Source of all values: a machine-learned model estimating the named method's output, not calculations or measurements. Some random noise has been added.

The ML-predicted HSE06 data give the complex binding energy (sum of the two neutral formation energies minus that of the neutral pair) for the 1NN complex of a single O interstitial with the N-on-O substitution in CeO2 as 1.20 eV.
When the S_Se substitutional defect adjacent to one C atom in place of a host Se atom in zinc-blende ZnSe is treated with ML-predicted HSE06, the binding energy (energy released when two neutral defects form a neutral pair) is 0.1 eV.
Note on one Ni atom in an interstitial position in the first coordination shell of a single Cr interstitial in zinc-blende GaSb: association energy (energy released on pairing, with all species neutral) with ML-predicted HSE06 is 1.5 eV.
Our ML-predicted HSE06 estimate of the defect-pair binding energy for Ba occupying one Ca site and a single Mo atom replacing Ca on neighbouring sites in fluorite CaF2 (remark: all defects neutral) is 1.0 eV.
The ML-predicted HSE06 value of the defect-pair binding energy (all species neutral, positive for attraction) for a single Ta interstitial in the first coordination shell of a single Pd atom replacing Hf in polar orthorhombic HfO2 is about 9.11 eV.
For one Mg atom in place of a host Zn atom adjacent to interstitial Zr in zinc-blende ZnSe (remark: all defects neutral), the ML-predicted HSE06 defect-pair binding energy is 0.56 eV.
Property: binding energy (cost of moving the two defects far apart, all species neutral); system: the first-neighbour pair formed by B at an interstitial site and Si on the O sublattice in Sc2O3; ML-predicted HSE06 value: 3.7 eV.
